Values estimated by a neural network (not calculations):

When Ba12PtAu5 (space group C2/m) is calculated with ML-r2SCAN+rVV10, the shear elastic modulus is 6.2 GPa.
We ran ML-r2SCAN+rVV10 on K4BiNp3S8 (space group R-3m) and found that its shear elastic modulus is 27.3 GPa.
We ran ML-r²SCAN on LaCdAsO (space group R-3m) and found that its shear elastic modulus is 41.3 GPa.
We ran ML-r2SCAN+rVV10 on BiScSe3 (space group Pnma) and found that its shear elastic modulus is 20.5 GPa.
When Nb3Y2 (space group P4/mbm) is calculated with ML-GGA-PBEsol, the shear elastic modulus is 28.5 GPa.
We ran ML-r²SCAN on Ba2PtIrO6 (space group Cccm) and found that its shear elastic modulus is 39.4 GPa.
We ran ML-r²SCAN on ZrN2 (space group I4/mcm) and found that its shear elastic modulus is 149 GPa.
When LaPd3Si2 (space group Imma) is calculated with ML-r²SCAN, the shear elastic modulus is 52 GPa.
We ran ML-r²SCAN on Au2GaSb (space group P-6m2) and found that its shear elastic modulus is 20.9 GPa.
We ran ML-r²SCAN on Zn4PoSe3 (space group R-3m) and found that its shear elastic modulus is 23.2 GPa.
When La4Zr6Nb6Al2Si3Ge7 (space group P3) is calculated with ML-r²SCAN, the shear elastic modulus is 70 GPa.
When Al3GePt4Au2 (space group P4/mbm) is calculated with ML-r²SCAN, the shear elastic modulus is 41.4 GPa.